ML estimates for real and hypothetical materials

orthorhombic NaIn(SeO3)2 (Pnma, orthorhombic) by ML-DFT-r2SCAN (remark: without LO-TO splitting) -> maximum zone-center phonon frequency (no LO-TO splitting) 869 cm-1
trigonal SrNbSbO6 (P312, trigonal) by ML-r2SCAN+U (remark: without LO-TO splitting) -> maximum zone-center phonon frequency (no LO-TO splitting) 701 cm-1
orthorhombic ZnAlON (Pca2_1, orthorhombic) by ML-DFT-r2SCAN (remark: without LO-TO splitting) -> maximum zone-center phonon frequency (no LO-TO splitting) 778 cm-1
orthorhombic BaP3O7 (Pnma, orthorhombic) by ML-r2SCAN+U (remark: without LO-TO splitting) -> maximum zone-center phonon frequency (no LO-TO splitting) 1288 cm-1